These calculated values have been blurred a little, so none is exact.

For the complex formed by hafnium replacing silicon and gallium replacing silicon in α-quartz SiO2 (P3221, trigonal) (remark: Ga_Si–Hf_Si(+1) has rearranged away from the named sites; the host may rearrange around Ga_Si–Hf_Si(+1)), the binding energy (positive if they attract) (Ga_Si(+1) + Hf_Si(0) → Ga_Si–Hf_Si(+1)) expected from approximate HSE06 hybrid DFT is about 0.40 eV.
Based on approximate HSE06 hybrid DFT, the segregation energy (from the interior of Ge) for O in an interfacial interstitial site of the GaAs/Ge(110) heterostructure (1.46×10¹⁴ per cm²) is estimated at -0.25 eV.
With the approximate HSE06 hybrid DFT functional, the metastable transition level below conduction band (0/-1) for the complex formed by a native oxygen interstitial and tin replacing gallium in monoclinic Ga2O3 works out to 1.56 eV.
As for an a-Sn0.6Hf0.4O2/4H-SiC gate stack (remark: a learned potential made the glass), the hole barrier with approximate r2SCAN with hybrid band edges comes out at about 2.35 eV.
For a Σ5(310) Cu grain boundary with C at interstitial sites 1 and 2, the segregation energy per defect at the approximate r2SCAN meta-GGA level of theory is -0.81 eV.
Next is the complex formed by fluorine replacing nitrogen and calcium replacing gallium in wurtzite GaN, where approximate r2SCAN meta-GGA puts the lowest energy found relative to the nearest pair (charge +1, 3.73 Å apart) at 0.90 eV.
The predicted partition energy (inside AlAs less inside GaAs) for antimony substituted for arsenic at the interface of AlAs grown on GaAs(001) (1.56×10¹⁴ per cm²), using approximate HSE06 hybrid DFT, is about 0.2 eV.
Q: What is the approximate r2SCAN (VASP, relaxed) shift of the electron barrier for As for Si in plane 2 (site 2, with 2 Ge and 2 Si as neighbours) at a contact of amorphous Ti0.50(Si,Ge)0.50 on Si0.5Ge0.5, sample 3? A: -0.1 eV.
The approximate r2SCAN+rVV10 with HSE06 band edges functional places the valence offset (film less substrate) for SiO2(100) [I-42d] grown on rhombohedral BaSnF6(01-12) at about 0.97 eV.
Approximate r2SCAN meta-GGA metastable transition level above valence band (+2/+1) for the complex formed by the hydrogen interstitial and an oxygen vacancy in hafnon (HfSiO4) (remark: the atom fills the vacancy): about -0.3 eV.
The approximate r2SCAN meta-GGA result for the activation energy of diffusion of Si migration by the vacancy mechanism in Ni (Fm-3m, fcc, on Ni's site, paired with a vacancy of Ni) is 2.3 eV.
The predicted segregation energy per defect for a Σ19(331) boundary in copper with sulfur segregated to interstitial position 1 (3-fold cell), using approximate r2SCAN (Ansatz, relaxing), is about -0.82 eV.
Approximate HSE06 hybrid DFT predicts the binding energy (positive if they attract) (between neutral defects) for the complex formed by the hydrogen interstitial and indium replacing zinc in wurtzite ZnO (P63mc, hexagonal) to be -0.68 eV.
In this work, the binding energy (positive if they attract) (Fermi level at the conduction band's bottom) for the complex formed by nitrogen replacing oxygen and hafnium replacing aluminum in θ-Al2O3 at the approximate HSE06 hybrid DFT level is about -0.53 eV.
The predicted electron barrier for a TaIr/BeTe(110) Schottky junction (remark: this method failed its lab check), using approximate r2SCAN with HSE06 band edges, is about 1.52 eV.
The binding energy (positive if they attract) (Fermi level at mid-gap) obtained with approximate HSE06 hybrid DFT for the complex formed by titanium replacing zirconium and germanium replacing zirconium in baddeleyite (ZrO2) is about 0.1 eV.
Note on a boron–arsenic divacancy in cubic BAs (F-43m, cubic) (remark: v_As–v_B can rearrange into a lower defect; v_As(0) can rearrange into a lower defect): binding energy (positive if they attract) (between neutral defects) with approximate HSE06 hybrid DFT is 2.5 eV.
With the approximate r2SCAN with HSE06 band edges functional, the electron barrier for a RhAs/AlN(000-1) Schottky junction (remark: this method failed its lab check) works out to 3.52 eV.
